# Neural-network predictions for materials that may not exist (not simulated directly)

Formula & Method & Remark & Young's modulus E [GPa] \\
\hline
amorphous Hf22As27Te51 & ML-r²SCAN+rVV10 & a learned potential made the glass & 29.3 \\
amorphous Si0.78Sr0.19Al0.03O0.897N0.598 & ML-r²SCAN+rVV10 & a learned potential made the glass & 109 \\
amorphous 39.7Al2O3·29ZrO2·13B2O3·18.3CaO & ML-r²SCAN+rVV10 & a learned potential made the glass & 112 \\
amorphous Co79Hf15B6 & ML-DFT-r2SCAN & a learned potential made the glass; the modulus is about 15% above a fully relaxed glass's & 148 \\
amorphous Ge14Sb24Se62 & ML-r²SCAN+rVV10 & a learned potential made the glass & 17.5 \\
amorphous 65TeO2·20ZnO·15HfO2 & ML-r²SCAN+rVV10 & a learned potential made the glass & 55 \\
amorphous 25.2P2O5·37.4SiO2·18.7La2O3·18.7ZrO2 & ML-r²SCAN+rVV10 & a learned potential made the glass & 66 \\
amorphous As2Te33Se65 & ML-r²SCAN+rVV10 & a learned potential made the glass & 15.0 \\
amorphous 53.8TiO2·38.7SiO2·7.5Al2O3 & ML-r²SCAN+rVV10 & a learned potential made the glass & 88 \\
amorphous Ca47Te53 & ML-DFT-r2SCAN & a learned potential made the glass; the modulus is about 15% above a fully relaxed glass's & 32.7 \\
amorphous 30.7Al2O3·43.1ZrO2·26.1HfO2 & ML-r²SCAN+rVV10 & a learned potential made the glass & 148 \\
amorphous Ta59Pb23Bi10Y8 oxide & ML-r²SCAN+rVV10 & a learned potential made the glass & 65 \\
amorphous 83.7MgO·16.3La2O3 & ML-r²SCAN+rVV10 & a learned potential made the glass & 102 \\
amorphous 77.8TiO2·8.1Nb2O5·14.1SiO2 & ML-r²SCAN+rVV10 & a learned potential made the glass & 103 \\
amorphous Fe64Al26Si10 & ML-DFT-r2SCAN & a learned potential made the glass; the modulus is about 15% above a fully relaxed glass's & 145 \\
amorphous Fe56Co28Hf16 & ML-DFT-r2SCAN & a learned potential made the glass; the modulus is about 15% above a fully relaxed glass's & 142 \\
amorphous Si83Ti17 oxynitride with 21% N & ML-r²SCAN+rVV10 & a learned potential made the glass & 97 \\
amorphous Zn56Mo32Si12 & ML-DFT-r2SCAN & a learned potential made the glass; the modulus is about 15% above a fully relaxed glass's & 126 \\
amorphous 67.8SnO2·14.9In2O3·17.2GeO2 & ML-r²SCAN+rVV10 & a learned potential made the glass & 115 \\
amorphous 49SiO2·27TiO2·24CaO & ML-r²SCAN+rVV10 & a learned potential made the glass & 74 \\
amorphous 45HfO2·26ZrO2·16MgO·13TiO2 & ML-r²SCAN+rVV10 & a learned potential made the glass & 139 \\
amorphous 78.6La2O3·21.4TiO2 & ML-r²SCAN+rVV10 & a learned potential made the glass & 81 \\
amorphous Co45Mo22Ta21B12 & ML-DFT-r2SCAN & a learned potential made the glass; the modulus is about 15% above a fully relaxed glass's & 182 \\
amorphous 84.3ZnO·8.1Ga2O3·7.6WO3 & ML-r²SCAN+rVV10 & a learned potential made the glass & 88 \\
amorphous 38.9Ga2O3·61.1SrO & ML-r²SCAN+rVV10 & a learned potential made the glass & 71 \\
amorphous Zr59Ba21Si20 oxide & ML-r²SCAN+rVV10 & a learned potential made the glass & 88 \\
amorphous Fe69Co25B6 & ML-DFT-r2SCAN & a learned potential made the glass; the modulus is about 15% above a fully relaxed glass's & 155 \\
amorphous Pb56Ga39Sn5 oxide & ML-r²SCAN+rVV10 & a learned potential made the glass & 41.6 \\
amorphous 50ZrO2·36.4SiO2·13.6Y2O3 & ML-r²SCAN+rVV10 & a learned potential made the glass & 108 \\
amorphous W84B16 & ML-DFT-r2SCAN & a learned potential made the glass; the modulus is about 15% above a fully relaxed glass's & 250 \\
amorphous Ge41In16Te43 & ML-r²SCAN+rVV10 & a learned potential made the glass & 35.2 \\
amorphous Al79Li16Si5 oxide & ML-r²SCAN+rVV10 & a learned potential made the glass & 135 \\